Rough figures, taken from calculations and perturbed at random

monoclinic HfO₂, Lu–Y defect pair (Lu_Hf–Y_Hf)
functional: approximate hybrid DFT (HSE06)
remark: the host may rearrange around Lu_Hf–Y_Hf(+1)
trap level Et − Ev (1+/0): 0.4 eV

fluorite CaF₂, F vacancy defect (Vac_F)
functional: approximate hybrid DFT (HSE06)
trap level Et − Ev (0/1−): 9.08 eV

wurtzite GaN (P6₃mc), C–P defect pair (C_Ga–P_N)
functional: approximate hybrid DFT (HSE06)
remark: C_Ga–P_N(+1) can rearrange into a lower defect; C_Ga–P_N can rearrange into a lower defect; at or just beyond a band edge in HSE06
trap level Et − Ev (1+/0): 2.93 eV

alpha-Al₂O₃, La–Y defect pair (La_Al–Y_Al)
functional: approximate hybrid DFT (HSE06)
trap level Et − Ev (2+/1+): 0.84 eV

baddeleyite (O₂Zr), Al–C defect pair (Al_Zr–C_O)
functional: approximate hybrid DFT (HSE06)
remark: the host may rearrange around Al_Zr–C_O(+5); Al_Zr–C_O(+5) may not be converged
trap level Et − Ev (5+/3+): 1.99 eV

rhombohedral AlLaO₃ (R-3c), Mg–vacancy defect pair (Mg_Al–Vac_La)
functional: approximate hybrid DFT (HSE06)
trap level Et − Ev (3−/4−): 1.25 eV

sinoite (N₂OSi₂), B–N defect pair (B_Si–N_O)
functional: approximate hybrid DFT (HSE06)
trap level Et − Ev (0/1−): 1.5 eV

hexagonal La2O3 (P-3m1), N on O's site next to Si on La's site
functional: approximate hybrid DFT (HSE06)
trap level Et − Ev (3+/2+): 2.62 eV

zinc-blende SZn, Ag–H defect pair (Ag_Zn–Hᵢ)
functional: approximate hybrid DFT (HSE06)
trap level Et − Ev (1+/0): 0.33 eV

C (Fd-3m), As on C's site next to N on C's site
functional: approximate hybrid DFT (HSE06)
trap level Et − Ev (1+/0): 3.31 eV

β-N₄Si₃ (P6₃/m), vacancy–vacancy defect pair (Vac_N–Vac_Si)
functional: approximate hybrid DFT (HSE06)
trap level Et − Ev (2+/1+): 0.87 eV

monoclinic HfO₄Zr (Pc), F–Sr defect pair (F_O–Sr_Hf), modeled as an ordered alloy
functional: approximate hybrid DFT (HSE06)
remark: the host may rearrange around F_O–Sr_Hf(+2); the host may rearrange around F_O–Sr_Hf(+1)
trap level Et − Ev (2+/1+): 0.14 eV

cubic O₃Y₂, O–O defect pair (Oᵢ–Oᵢ)
functional: approximate hybrid DFT (HSE06)
trap level Et − Ev (2+/1+): 0.37 eV

alpha-quartz SiO2 (P3221), C on O's site next to Hf on Si's site
functional: approximate hybrid DFT (HSE06)
remark: C_O–Hf_Si(+3) has rearranged away from the named sites; C_O–Hf_Si(+3) may not be converged; C_O–Hf_Si(+2) may not be converged; the host may rearrange around C_O–Hf_Si(+2); the host may rearrange around C_O–Hf_Si(+3)
trap level Et − Ev (3+/2+): 1.19 eV